Q: What does ML-r2SCAN give for amorphous Al44Se56 (remark: a learned potential made the glass)?
A: The static dielectric constant is 9.5.

Q: What does ML-r2SCAN give for a neutral antimony-site vacancy in Ba2RhSb (#38) (Sb-rich)?
A: The formation energy is 3.42 eV.

Task: estimate the ML model of a learned potential result for a-SiMgAlOx (Si:Mg:Al = 67:22:11).
Answer: density 2.39 g/cm³

Q: What does ML-r²SCAN+rVV10 with HSE06 band edges give for K2MgH4(001) grown on Bi4Ge3O12(110)?
A: The valence offset (film less substrate) is 1.25 eV.

Task: estimate the ML-r2SCAN result for the Ti3Nb/a-HfO2 interface, with 4.5 O/nm² at the interface (remark: a learned potential made the glass).
Answer: unrelaxed work of separation 3.72 J/m²

Task: estimate the ML-r2SCAN result for the MoCa/a-SiO2 interface (remark: a learned potential made the glass).
Answer: unrelaxed work of separation 2.62 J/m²

Q: What does ML-r²SCAN+rVV10 give for a single titanium impurity atom in Pb (#166)?
A: The heat of solution from its element is 1.10 eV.

Task: estimate the ML model of a learned potential result for a-Ga–Ge–As–S (7 at.% Ga, 12 at.% Ge, 30 at.% As and 51 at.% S).
Answer: density 3.29 g/cm³

Task: estimate the ML-r²SCAN with HSE06 band edges result for a lutetium antisite on the silicon site in Lu2Si2O7 (#215) (remark: further charges may be stable).
Answer: transition level above valence band (0/-1) 1.49 eV

Task: estimate the ML-r²SCAN and r²SCAN+rVV10 result for BeSnBr2F12 (P1).
Answer: static dielectric constant 5.21

Q: What does ML-r²SCAN+rVV10 with HSE06 band edges give for Fm-3m Rb2S(111) on R-3m MgB9N(0001)?
A: The valence offset (film less substrate) is -0.78 eV.

Q: What does ML-HSE06 + spin-orbit coupling give for the SiGe (Ge content 84.375%)/SiGe (Ge content 43.75%) heterojunction, pseudomorphic on Si(001) (remark: this method failed a lab check)?
A: The hole barrier from the first layer into the second is 0.43 eV.

Q: What does ML-r²SCAN+rVV10 give for MgGeSn2 (#2)?
A: The predicted band gap is 0.00 eV.

Q: What does ML-r²SCAN+rVV10 give for MgNiPd4 (Pmmm)?
A: The shear modulus is 57 GPa.

Q: What does ML-r2SCAN give for Ho2In6As (Fm-3m)?
A: The shear modulus is 14.0 GPa.

Task: estimate the ML-r2SCAN result for Te19Mo4Pd7Au6 (P63/mmc).
Answer: phonon-limited resistivity at 300 K 138 μΩ cm

Q: What does an ML model of the study of adsorption in HSE06+D4 (starting from r²SCAN's structures) give for the (20-1) facet of Zr8C2N3 (#12)?
A: The adsorption energy of OH by HSE06+D4 is -2.66 eV.

Q: What does ML-r²SCAN+rVV10 give for a-Si-Al-O-N (cation ratio Si:Al = 63:37, N/(N+O) = 0.67) (remark: a learned potential made the glass)?
A: The density is 2.99 g/cm³.

Q: What does ML-HSE06 + spin-orbit coupling give for the AlGaSb (Al content 62.5%)/Al0.5625Ga0.4375As0.125Sb0.875 heterojunction, pseudomorphic on GaSb(001) (remark: this method failed a lab check)?
A: The hole barrier from the first layer into the second is 0.03 eV.

Task: estimate the ML-r2SCAN result for BaSi in contact with AlAs(001).
Answer: interface energy -0.37 J/m²

Q: What does ML-r2SCAN give for Ba2TiO4 (#139)?
A: The shear modulus is 59 GPa.

Task: estimate the ML-r²SCAN+D4 result for GdF2 (#194).
Answer: shear modulus 30.4 GPa

Task: estimate the ML-r²SCAN+rVV10 result for P-3m1 SiTe2(10-10) on F-43m BN(100) (remark: this method failed a lab check).
Answer: work of separation 1.07 J/m²

Task: estimate the ML-r2SCAN result for Sc4TaP3O16 (#14).
Answer: shear modulus 74 GPa